Estimates, from a fitted model

Columns: ML-estimated direct energy gap [electron volts]; ML-estimated band-gap energy [electronvolts]
W0.9Mo0.1Se2: 1.5 1.60
CuLaMo2O8: 2.3 1.95
Ba3N2: 0.9 0.82
(CH3NH3)3Bi2Cl9: 3.9 2.97
CuLuPbSe3: 1.7 1.30
Na4P2Sr: 1.8 1.64
Y0.99Sc0.01N: 1.5 1.80
GeS0.88Se0.12: 1.6 1.52
SiTe3V: 1.1 0.39
AgCl5Ga2S: 4.5 3.92
Cu2GeSe2.3S0.7: 1.1 1.12
Na2In2SeO3: 2.8 2.77
Se4SrY2: 2.5 2.38
AgIn0.97Sn0.03O2: 3.0 2.85
Sc2Se3: 1.6 1.52
Br2Cd3Te2: 2.7 2.40